Machine-learning estimates, not calculations

film of I4/mcm W₅Si₃(110) on Pm-3m HfRu(100)
functional: ML-estimated r2SCAN+rVV10
separation work: 4.94 J m-2

Bi(0001)–BaO-terminated cubic perovskite-type BaSnO₃(001) interface
functional: ML-estimated r2SCAN+rVV10
remark: this method failed a lab check: a work of adhesion's change between two substrates
ideal work of separation (W_sep): 0.36 J m-2

film of Cmcm Pd₃Te₂(110) on Fm-3m NaCl(100)
functional: ML-estimated r2SCAN+rVV10
remark: this method failed a lab check: work of separation
separation work: 0.2 J m-2

I41md NbAs(001) on P4/mmm Ba2Nb5O9(001)
functional: ML-estimated r2SCAN+rVV10
separation work: 2.5 J m-2

film of P3₁12 V₆C₅(0001) on Pm-3m SrMg(111)
functional: ML-estimated r2SCAN+rVV10
separation work: 2.53 J m-2

film of Pnma SrNbO₃(010) on I-4 ZnGa₂Se₄(001)
functional: ML-estimated r2SCAN+rVV10
remark: this method failed a lab check: work of separation
separation work: 1.8 J m-2

film of Pnma La₂TiO₅(100) on I4₁/a SrZnF₄(001)
functional: ML-estimated r2SCAN+rVV10
separation work: 1.4 J m-2

Im-3m Nb(100) on Pm-3m K3AuO(100)
functional: ML-estimated r2SCAN+rVV10
remark: this method failed a lab check: work of separation
separation work: 1.09 J m-2

film of I4₁/amd Sn(110) on I4₁/a BaAu₂O₄(110)
functional: ML-estimated r2SCAN+rVV10
remark: this method failed a lab check: work of separation
separation work: 2.09 J m-2

Pnma ZrPtGe(001) on Fm-3m NdSb(100)
functional: ML-estimated r2SCAN+rVV10
separation work: 1.92 J m-2

film of Pm-3m YPd₃(100) on Fm-3m ErSb(100)
functional: ML-estimated r2SCAN+rVV10
separation work: 2.45 J m-2

film of P4₂/mnm ZnSb₂O₆(100) on P4/nmm ThOTe(001)
functional: ML-estimated r2SCAN+rVV10
separation work: 0.32 J m-2

film of P4₂/mnm MoO₂(100) on R-3 MgPdF₆(0001)
functional: ML-estimated r2SCAN+rVV10
remark: this method failed a lab check: work of separation
separation work: 1.28 J m-2

film of Fm-3m ZrC(100) on Fm-3m Co₂FeSi(110)
functional: ML-estimated r2SCAN+rVV10
separation work: 3.43 J m-2

Tl(0001)–spinel-type MgGa₂O₄(001) interface
functional: ML-estimated r2SCAN+rVV10
remark: this method failed a lab check: a work of adhesion's change between two substrates
ideal work of separation (W_sep): 0.52 J m-2

film of Pnma FeB(001) on F-43m InAs(110)
functional: ML-estimated r2SCAN+rVV10
remark: this method failed a lab check: work of separation
separation work: 1.47 J m-2

film of R-3m PtTe(0001) on P6₃/mmc Ti₃AlC₂(0001)
functional: ML-estimated r2SCAN+rVV10
separation work: 2.67 J m-2

film of Fddd TiGe₂(111) on P4mm PbTiO₃(100)
functional: ML-estimated r2SCAN+rVV10
remark: this method failed a lab check: work of separation
separation work: 0.69 J m-2

film of I-42d AgAlTe₂(110) on F-43m ErNiSb(110)
functional: ML-estimated r2SCAN+rVV10
separation work: 1.42 J m-2

film of I4₁/a BaMoO₄(001) on R-3m NaInS₂(10-14)
functional: ML-estimated r2SCAN+rVV10
separation work: 0.63 J m-2

film of Fm-3m RbBr(100) on Fm-3m MgO(100)
functional: ML-estimated r2SCAN+rVV10
separation work: 0.26 J m-2

film of P6₃/mmc Nb₂AlC(0001) on C2/m TaAs₂(10-1)
functional: ML-estimated r2SCAN+rVV10
separation work: 3.28 J m-2

Zn(0001) on Sb2O3(100) (valentinite structure)
functional: ML-estimated r2SCAN+rVV10
remark: this method failed a lab check: a work of adhesion's change between two substrates
ideal work of separation (W_sep): 0.19 J m-2

film of P6₃/mcm Y₅Si₃(0001) on P6₃/mmc BN(0001)
functional: ML-estimated r2SCAN+rVV10
remark: this method failed a lab check: work of separation
separation work: 0.57 J m-2